Approximate values from a learned model.

Calculations on PbTiSnO6 [P21/c] with ML-r2SCAN+rVV10 yield a hole mass of 3.2 m_e.
With ML-DFT-r2SCAN, we obtain for HfRh/InAlP2(001) an interface energy of 0.2 J/m².
Calculations on the Ba2S3 (0001) surface [R-3c] with ML-BEEF-vdW, on RPBE's structures yield an adsorption energy of H by BEEF-vdW of 0.6 eV.
With ML-r2SCAN+U, we obtain for the Mn2In3Co5P5O25 (011) surface [P2/c] (from the bulk band edges) an ionization potential of 6.5 eV.
With ML-DFT-r2SCAN, we obtain for the Ag2MgIn2Se5 (20-1) surface [Cm] a surface energy of 0.4 J/m².
With ML-DFT-HSE06, we obtain for GeSiB2P4O13 [P21] (remark: without LO-TO splitting) a top optical phonon of 1463 cm⁻¹.
With ML-DFT-r2SCAN, we obtain for Pd5Pt3InSn [Pmma] a shear modulus of 54 GPa.
With ML-r2SCANh, we obtain for CdTi3O7 [R3] a static permittivity of 39.
Calculations on Ta2Co/Ge(111) with ML-r2SCAN with HSE06 band edges (remark: this method failed a lab check) yield an electron barrier of 0.6 eV.
With ML-DFT-r2SCAN, we obtain for the Sc2MnGa3 (10-10) surface [P63/mmc] a work function of 3.7 eV.
With ML-r2SCAN+rVV10 with HSE06 band edges, we obtain for the α-BiTaO4(010)/tetragonal SrAu2O4(110) heterojunction a valence offset (film less substrate) of -0.5 eV.
With ML-DFT-r2SCAN, we obtain for non-crystalline SiAlSrOx (Si:Al:Sr = 67:19:14) (remark: a learned potential made the glass) a formation energy of -3.0 eV/atom.